Surrogate-model predictions

Q: What does ML-r2SCAN+rVV10 give for cubic BaMoO3(110) on cubic NiAl(110)?
A: The work of separation is 1.39 J/m².